Estimates, from a fitted model

Columns: ML-estimated mean atomic volume [Å³]; ML-estimated bulk modulus [GPa]; ML-estimated Debye temperature [K]; ML-estimated formation enthalpy [eV/atom]; ML-estimated highest phonon frequency [cm-1]
Sc3PtC4, 11.75 190 570 -0.67 960
Mg2SeO3F2, 11.78 77 490 -2.6 810
BaC6F5, 13.98 17 230 -1.4 1700
Co2As0.02P0.98ClO4, 13.19 75 410 -1.8 1100
NaMnAs2O7, 12.42 60 400 -1.7 950
Ba2LaFe4P28, 17.77 73 480 -0.50 500
CsSiBiSe4, 31.6 17 150 -0.74 460
Ba4PtS6, 27.4 50 220 -1.8 350
NaNdCr2O8, 14.15 72 350 -2.3 940
CaFe6Ga6, 14.63 110 380 -0.26 320
LuMn2S5, 19.43 61 300 -1.3 390
Er0.667Ho0.667Lu0.5336Y0.1334Si2O7 (C2/m), 12.82 160 480 -3.6 1100
CuMnS2, 18.27 71 270 -0.63 340
Sm2BaBi2O7, 16.48 80 290 -2.6 610
HoCr2In, 19.19 80 270 -0.16 240
Ba2LuO7Sr2Tl, 16.78 100 310 -2.8 580
CsBe2B3O7, 11.97 50 460 -2.8 1500
C10Se3Cl5, 18.87 11 170 0.15 1700
Cr0.57Sb1.43Te3, 29.6 35 170 -0.19 190
LaIn4Si2, 24.0 62 230 -0.31 290
CaVGe4H8O15, 10.39 58 460 -1.7 2300
Ba2Te4Si, 36.8 24 140 -1.3 370
Cs2Ag2B10O17, 13.34 40 310 -2.4 1700
Au2BRh, 13.51 200 220 -0.06 530
TeAgF3, 17.01 30 160 -1.5 460
K3MnZn9PO14, 13.59 90 370 -2.0 840
YSb5, 28.9 47 200 -0.42 180
Cr3As3TlH4O12F2, 11.74 59 390 -1.7 1800
Li4KNa2B7O14, 10.28 51 520 -2.6 1500
Na2CaV3O9, 14.11 46 410 -2.6 940
Ta3H18Zr4Se6O2S22, 18.85 18 210 -0.75 2100
Ga0.1Cu0.9Cl, 20.3 37 200 -0.77 300